Surrogate-model predictions

| crystal | method | remark | work of separation [J/m²] |
|---|---|---|---|
| TiB(101) (FeB structure) with a CoAl(110) overlayer | ML-r²SCAN+rVV10 | this method has passed no lab check, and failed one on pairs that react | 3.4 |
| P63/mcm Ti5Si3(0001) on P21/m Ir4Si5(100) | ML-r²SCAN+rVV10 | - | 4 |
| Fm-3m Au(100) on Fm-3m Cu(111) | ML-r²SCAN+rVV10 | - | 3 |
| hexagonal Hf(0001)/monoclinic Ni5Ge3(110) interface | ML-r²SCAN+rVV10 | - | 4.2 |
| tetragonal InGaSb2(112) [zincblende (110)]/tetragonal ZnF2(100) interface | ML-r²SCAN+rVV10 | - | 0.6 |
| hexagonal Ni3N(0001)/cubic YbHg(111) interface | ML-r²SCAN+rVV10 | - | 2.9 |
| TiSi-terminated Ti5Si3(10−11) (Mn5Si3 structure) with a Ti(0001) overlayer | ML-r²SCAN+rVV10 | this method has passed no lab check, and failed one on pairs that react | 4 |
| fluorite-type PrH2(110)/cubic YH2(111) interface | ML-r²SCAN+rVV10 | - | 0.9 |
| tetragonal TiAl(001)/cubic LuS(100) interface | ML-r²SCAN+rVV10 | - | 2.3 |
| cubic NbC(100)/NaTl-type LiGa(100) interface | ML-r²SCAN+rVV10 | - | 1.8 |
| fcc Rh(100)/β-Mn-type Mo3Al2C(100) interface | ML-r²SCAN+rVV10 | - | 5 |
| P21/m TaSe3(001) on Pm-3m NbRh3(111) | ML-r²SCAN+rVV10 | - | 2.2 |
| Al-terminated AlB2(0001) (aluminium diboride structure) with a La(001) overlayer | ML-r²SCAN+rVV10 | this method has passed no lab check, and failed one on pairs that react | 2.1 |
| cubic LaPb3(110)/cubic ZnSe(110) interface | ML-r²SCAN+rVV10 | this method failed a lab check: work of separation | 0.7 |
| hexagonal Mo2GaC(0001)/orthorhombic OsAs2(010) interface | ML-r²SCAN+rVV10 | this method failed a lab check: work of separation | 4.4 |
| orthorhombic SrSn(010)/tetragonal V5Si3(101) interface | ML-r²SCAN+rVV10 | - | 1.9 |
| β′-TaRu(101)/orthorhombic Co2Si(101) interface | ML-r²SCAN+rVV10 | - | 5 |
| A-type Nd2O3(0001)/tetragonal ZnCN2(110) interface | ML-r²SCAN+rVV10 | - | 0.9 |
| cubic Cu3Au(111)/cubic CsH(100) interface | ML-r²SCAN+rVV10 | this method failed a lab check: work of separation | 0.9 |
| Pnma ZrPtGe(100) on Pm-3m LaAlO3(110) | ML-r²SCAN+rVV10 | this method failed a lab check: work of separation | 2.3 |
| hexagonal Cr2AlC(10-10)/rock-salt InTe(100) interface | ML-r²SCAN+rVV10 | - | 1.1 |
| cubic LuRh2(110)/cubic Nb3Pt(110) interface | ML-r²SCAN+rVV10 | - | 5.5 |
| tetragonal Zr5Te4(110)/trigonal Si3N4(10-10) interface | ML-r²SCAN+rVV10 | this method failed a lab check: work of separation | 1.7 |
| hexagonal Pt2Si3(0001)/monoclinic Ag2SiS3(10-1) interface | ML-r²SCAN+rVV10 | this method failed a lab check: work of separation | 1 |
| β-Ta2N(0001)/cubic Sc3InN(110) interface | ML-r²SCAN+rVV10 | - | 3.2 |
| hexagonal NbN(10-10)/trigonal La2O2S(0001) interface | ML-r²SCAN+rVV10 | this method failed a lab check: work of separation | 0.8 |
| monoclinic In2Ge2O7(010)/hexagonal BN(0001) interface | ML-r²SCAN+rVV10 | - | 0.4 |
| rock-salt MgO(100)/cubic CsCl(100) interface | ML-r²SCAN+rVV10 | - | 0.3 |
| Pm-3n Nb3Te(111) on P3121 IrGe4(10-10) | ML-r²SCAN+rVV10 | - | 3.5 |
| RuAl(110) on Ti-ended Ti5Si3(0001) (Mn5Si3 structure) | ML-r²SCAN+rVV10 | this method has passed no lab check, and failed one on pairs that react | 3.7 |
| P4/nmm LaSF(001) on P42/mnm MgTa2O6(100) | ML-r²SCAN+rVV10 | - | 0.9 |
| BaO(001) (rock salt structure) with a Ca(111) overlayer | ML-r²SCAN+rVV10 | this method failed a lab check: a work of adhesion's change between two substrates | 0.6 |